Machine-learning estimates, not calculations

Compound; Method; Remark; Work of separation [J/m²]
trigonal NiTe2 (0001) on top of hexagonal BN (0001); estimated r2SCAN+rVV10; this method failed a lab check: work of separation; 0.31
orthorhombic TiGe2 (111) on top of rhombohedral MgCN2 (01-12); estimated r2SCAN+rVV10; this method failed a lab check: work of separation; 0.34
Fm-3m TbTe(100) on P4/mmm Ba2Nb5O9(001); estimated r2SCAN+rVV10; -; 1.65
R-3m B(01-12) on P63mc AlN(10-10); estimated r2SCAN+rVV10; -; 2.84
Pnma FeB(001) on P-3m1 SrZn2P2(10-11); estimated r2SCAN+rVV10; this method failed a lab check: work of separation; 1.18
Pm-3m ZrRu(100) on I4/mcm Zr2Ni(211); estimated r2SCAN+rVV10; -; 4.69
cubic V3Sb (110) on top of cubic Th3P4 (110); estimated r2SCAN+rVV10; this method failed a lab check: work of separation; 3.85
P21/c Pt5Se4(001) on P4/mmm FePt(101); estimated r2SCAN+rVV10; -; 1.95
triclinic Te3SeO8 (001) on top of cubic AlAs (110); estimated r2SCAN+rVV10; -; 0.53
F-43m ScPtSb(110) on I-42d AgAlSe2(101); estimated r2SCAN+rVV10; -; 1.19
orthorhombic TiSi (210) on top of orthorhombic SrIn2O4 (001); estimated r2SCAN+rVV10; this method failed a lab check: work of separation; 1.51
cubic CaF2 (111) on top of orthorhombic Ca3SiO (110); estimated r2SCAN+rVV10; -; 0.64